1. copper(001)/MnP-structured iridium monosilicide (011) interface: ML-r²SCAN+rVV10 (remark: this method failed a lab check) equilibrium wetting angle θ_eq 55 degrees
2. CuZn(110)/rutile-structured tin dioxide (110) interface: ML-r²SCAN+rVV10 (remark: this method failed a lab check) equilibrium wetting angle θ_eq 91 degrees
3. iron(110)/carbon(111) (diamond type) interface: ML-r²SCAN+rVV10 (remark: this method failed a lab check) equilibrium wetting angle θ_eq 95 degrees
4. palladium(001)/rutile-structured magnesium fluoride (100) interface: ML-r²SCAN+rVV10 (remark: this method failed a lab check) equilibrium wetting angle θ_eq 142 degrees
5. silver(111)/gallium oxide (010) (β-gallia type) interface: ML-r²SCAN+rVV10 (remark: this method failed a lab check) equilibrium wetting angle θ_eq 90 degrees
6. rhodium(111)/rock salt-structured magnesium oxide (110) interface: ML-r²SCAN+rVV10 (remark: this method failed a lab check) equilibrium wetting angle θ_eq 100 degrees
7. AgMg(110)/scheelite-structured lead tungstate (001) interface: ML-r²SCAN+rVV10 (remark: this method failed a lab check) equilibrium wetting angle θ_eq 104 degrees
8. Pt3Sn(111)/Si-terminated caesium chloride-structured ruthenium monosilicide (111) interface: ML-r²SCAN+rVV10 (remark: this method failed a lab check) equilibrium wetting angle θ_eq 38 degrees
9. Fe(110) on TaN(11−20) (ε-TaN structure): ML-r²SCAN+rVV10 (remark: this method failed a lab check) equilibrium wetting angle θ_eq 84 degrees
10. TiAl(101) on Zr-ended Zr2SnC(0001) (211 MAX structure): ML-r²SCAN+rVV10 (remark: this method failed a lab check) equilibrium wetting angle θ_eq 31 degrees
11. platinum(001)/TaN-terminated tantalum nitride (10−11) (tungsten carbide type) interface: ML-r²SCAN+rVV10 (remark: this method failed a lab check) equilibrium wetting angle θ_eq 45 degrees
12. CuZn(110) on MoC(10−10) (tungsten carbide structure): ML-r²SCAN+rVV10 (remark: this method failed a lab check) equilibrium wetting angle θ_eq 5 degrees
13. cerium(001)/wurtzite-structured beryllium oxide (11−20) interface: ML-r²SCAN+rVV10 (remark: this method failed a lab check) equilibrium wetting angle θ_eq 112 degrees
14. palladium(001)/anti-anatase-structured dimolybdenum nitride (100) interface: ML-r²SCAN+rVV10 (remark: this method failed a lab check) equilibrium wetting angle θ_eq 35 degrees
15. rhenium(0001)/Mg-terminated cubic perovskite-structured potassium magnesium fluoride (001) interface: ML-r²SCAN+rVV10 (remark: this method failed a lab check) equilibrium wetting angle θ_eq 146 degrees
16. ruthenium aluminide (110)/orthorhombic perovskite-structured sodium tantalate (001) interface: ML-r²SCAN+rVV10 (remark: this method failed a lab check) equilibrium wetting angle θ_eq 123 degrees
17. platinum(111)/molybdenum disilicide-structured tungsten disilicide (110) interface: ML-r²SCAN+rVV10 (remark: this method failed a lab check) equilibrium wetting angle θ_eq 0 degrees
18. lanthanum(111)/Sn-terminated 211 MAX-structured zirconium tin carbide (0001) interface: ML-r²SCAN+rVV10 (remark: this method failed a lab check) equilibrium wetting angle θ_eq 0 degrees
19. Tl(0001) on OsO2(110) (rutile structure): ML-r²SCAN+rVV10 (remark: this method failed a lab check) equilibrium wetting angle θ_eq 1 degrees
20. W(110) on AlN(11−20) (wurtzite structure): ML-r²SCAN+rVV10 (remark: this method failed a lab check) equilibrium wetting angle θ_eq 109 degrees
21. TiN(001) on La2SiO5(100) (X1 oxyorthosilicate structure): ML-r²SCAN+rVV10 (remark: this method failed a lab check) equilibrium wetting angle θ_eq 112 degrees
22. copper(111)/titanium disilicide (001) (C54 type) interface: ML-r²SCAN+rVV10 (remark: this method failed a lab check) equilibrium wetting angle θ_eq 42 degrees
23. sodium(110)/rock salt-structured niobium carbide (110) interface: ML-r²SCAN+rVV10 (remark: this method failed a lab check) equilibrium wetting angle θ_eq 1 degrees
24. Ta(110) on NiSi2(110) (fluorite structure): ML-r²SCAN+rVV10 (remark: this method failed a lab check) equilibrium wetting angle θ_eq 61 degrees
25. Pb(001) on W2C(111) (ζ-Fe2N structure): ML-r²SCAN+rVV10 (remark: this method failed a lab check) equilibrium wetting angle θ_eq 0 degrees
26. titanium aluminide (101)/Mo-terminated A15-structured trimolybdenum silicide (110) interface: ML-r²SCAN+rVV10 (remark: this method failed a lab check) equilibrium wetting angle θ_eq 12 degrees
27. Pt3Sn(111)/caesium chloride-structured ruthenium monosilicide (110) interface: ML-r²SCAN+rVV10 (remark: this method failed a lab check) equilibrium wetting angle θ_eq 23 degrees
28. cobalt(0001)/β-NaFeO2-structured magnesium silicon nitride (100) interface: ML-r²SCAN+rVV10 (remark: this method failed a lab check) equilibrium wetting angle θ_eq 95 degrees
29. Ni(001) on TaN-ended Ta2N(−12−11) (ε-Fe2N structure): ML-r²SCAN+rVV10 (remark: this method failed a lab check) equilibrium wetting angle θ_eq 55 degrees
30. copper(111)/rock salt-structured vanadium nitride (110) interface: ML-r²SCAN+rVV10 (remark: this method failed a lab check) equilibrium wetting angle θ_eq 57 degrees
31. bismuth(0001)/rock salt-structured vanadium carbide (001) interface: ML-r²SCAN+rVV10 (remark: this method failed a lab check) equilibrium wetting angle θ_eq 7 degrees
32. nickel(111)/MnP-structured platinum silicide (011) interface: ML-r²SCAN+rVV10 (remark: this method failed a lab check) equilibrium wetting angle θ_eq 69 degrees